A fitted model's guesses for real and hypothetical materials (not simulated directly):

[ML-r2SCAN+rVV10] Pd(100) deposited on YTaO₄(001) (remark: this method failed a lab check): work of separation = 1.25 J/m2
[ML-r2SCAN, quasi-harmonic to first order] orthorhombic ordered Si₀.₅Sn₀.₂₅Ge₀.₂₅ [Immm]: direction-averaged linear expansion coefficient αL(300 K) computed with the r2SCAN functional = 5.4 ppm/°C
[ML-r2SCAN with HSE06 band edges] β-Ga₂O₃(001) contacted by Gd₃Si₅ (remark: this method failed a lab check; 4f levels left out): n-SBH = -0.08 eV
[ML-r2SCAN+rVV10 with HSE06 band edges] AlGaAs₂(100) [zincblende (110)] deposited on BaSrTi₂O₆(110) [perovskite (100)]: hole barrier from AlGaAs₂ into BaSrTi₂O₆ = 2.89 eV
[ML-DFT-r2SCAN] amorphous Hf87Lu13 oxynitride with 13% N (remark: a learned potential made the glass): ε(0) = 20.3
[ML-DFT-r2SCAN] orthorhombic Ca₃LaPd₄ [Amm2]: Drude plasma energy ħΩ_p = 3.42 eV
[ML-DFT-r2SCAN] triclinic C₂₆H₄₀O₂ [P-1]: ion-clamped dielectric constant = 2.59
[ML-DFT-r2SCAN] rhombohedral CuIn₂Na₂ [R-3m]: estimated band gap Eg = 0.00 eV
[ML-r2SCAN+U and HSE06] rhombohedral NiO₈SrTe₂ [R-3]: static k value = 13.4
[ML-DFT-r2SCAN] ZnO(000-1) contacted by YGa₆: energy per unit interface area = -1.23 J/m2
[ML-r2SCAN+rVV10 with HSE06 band edges] Y₂SiO₅(10-1) deposited on Y₂Si₂O₇(110): hole barrier from Y₂SiO₅ into Y₂Si₂O₇ = 0.14 eV
[ML-DFT-r2SCAN] orthorhombic BaGe₂Li [Pnma]: estimated band gap Eg = 0.00 eV